| crystal | symmetry | case | functional | remark | result |
|---|---|---|---|---|---|
| Fe1 In1 Mg3 N4 | P4̄2m | vacancy on the N sublattice (V(N)), Δμ at the growth limit of lowest defect ΔH_f | ML-r²SCAN with HSE06 band edges | further charges may be stable | formation energy (E_F = E_g/2) 1.19 eV |
| amorphous Ge₀.₅₉Te₀.₂₃In₀.₁₃As₀.₀₅ | - | - | ML-r²SCAN with HSE06's shift | a learned potential made the glass; this method failed a lab check | estimated E_g (Tauc) 0.28 eV |
| K3 Sr3 Zn1 | Imm2 | - | ML-r²SCAN | - | formation energy from the elements 0.01 eV/atom |
| amorphous Zr₀.₅Al₀.₂₅Ta₀.₂₅O₂ | - | - | ML-r²SCAN with HSE06's shift | a learned potential made the glass; this method failed a lab check | estimated E_g (Tauc) 4.96 eV |
| Al1 Be1 Cr1 Se4 | Imma | - | ML-r²SCAN | - | shear modulus of elasticity 47.4 GPa |
| junction between K₀.₅Ag₀.₅NbO₃ and NaTaO₃ on a (001) K₀.₅Ag₀.₅NbO₃ substrate | - | - | an ML model of a dielectric-dependent hybrid + SOC | this method failed a lab check | hole barrier from K₀.₅Ag₀.₅NbO₃ into NaTaO₃ 0.51 eV |
| B12 Ba4 Ga6 O33 Sr2 | P1̄ | - | ML-r²SCAN0 | - | static dielectric constant κ 7.7 |
| Ge(SO3)2 | P21/c | interstitial Cu | ML-HSE | further charges may be stable | transition level ε(0/-1) measured from the VBM 4.46 eV |